Approximate values: calculated results with some random noise added.

For the conduction offset (film less substrate) of cubic GaP (110) on top of HfO2 (010) (Pbca), approximate r2SCAN+rVV10 with HSE06 band edges yields -0.1 eV.
If you need the conduction offset (film less substrate) for palmierite-type Ba3P2O8 (0001) on top of rhombohedral Ga2O3 (01-12), approximate r2SCAN+rVV10 with HSE06 band edges gives about 2.7 eV.
In this work, the conduction offset (film less substrate) for rhombohedral KPrS2 (0001) on top of tetragonal Bi2O2Te (112) (remark: 4f levels left out) at the approximate r2SCAN+rVV10 with HSE06 band edges level is about 2.3 eV.
Density functional theory with approximate r2SCAN+rVV10 with HSE06 band edges puts the conduction offset (film less substrate) for Pnma GeSe(001) on P-4m2 AlInP2(001) [zincblende (100)] at about -0.59 eV.
Using approximate r2SCAN+rVV10 with HSE06 band edges, we find that the conduction offset (film less substrate) for cubic GaSb (100) on top of trigonal SnS2 (0001) is about 0.6 eV.
For kesterite-type Cu2ZnSnS4 (100) on top of anosovite-type Ta3N5 (110), the conduction offset (film less substrate) at the approximate r2SCAN+rVV10 with HSE06 band edges level of theory is 0.27 eV.
For rhombohedral RbYS2 (11-20) on top of monoclinic SrGeO3 (11-1), the approximate r2SCAN+rVV10 with HSE06 band edges conduction offset (film less substrate) is 0.4 eV.
Within approximate r2SCAN+rVV10 with HSE06 band edges, the conduction offset (film less substrate) for Pna21 BeSiN2(120) on I4122 CdAs2(110) comes to about 3.0 eV.
If you need the conduction offset (film less substrate) for rhombohedral Bi2Se3 (0001) on top of cubic SrZrO3 (100), approximate r2SCAN+rVV10 with HSE06 band edges gives about -4.19 eV.
If approximate r2SCAN+rVV10 with HSE06 band edges is used for cubic CeO2 (111) on top of hexagonal Li3P (0001), the resulting conduction offset (film less substrate) is about -0.5 eV.
Based on approximate r2SCAN+rVV10 with HSE06 band edges, the conduction offset (film less substrate) for monoclinic V2O5 (001) on top of zircon-type TbPO4 (100) (remark: 4f levels left out) is estimated at about -6.89 eV.
The approximate r2SCAN+rVV10 with HSE06 band edges value of the conduction offset (film less substrate) for orthorhombic perovskite YScO3 (110) on top of tetragonal SrCu2O2 (100) is 2.1 eV.
For a system consisting of orthorhombic Sr2Si (001) on top of cubic GeTe (100), the approximate r2SCAN+rVV10 with HSE06 band edges conduction offset (film less substrate) is about 0.7 eV.
In the case of I-42m Ag2BaGeS4(001) on Fm-3m GeTe(100), the conduction offset (film less substrate) from approximate r2SCAN+rVV10 with HSE06 band edges is about 0.2 eV.
For cubic Cs2GeF6 (111) on top of 6H SiC (0001)B, we find the approximate r2SCAN+rVV10 with HSE06 band edges conduction offset (film less substrate) to be -1.1 eV.
Result for trigonal GeO2 (10-11) on top of orthorhombic GeSe (100), approximate r2SCAN+rVV10 with HSE06 band edges level, conduction offset (film less substrate): about 1.19 eV.
Q: What is the approximate r2SCAN+rVV10 with HSE06 band edges conduction offset (film less substrate) for hexagonal AlN (10-10) on top of B1 NaI (100)? A: 1.41 eV.
Entry for pyrite-type PtAs2 (100) on top of tetragonal CuBSe2 (110): approximate r2SCAN+rVV10 with HSE06 band edges conduction offset (film less substrate) = -1.4 eV.
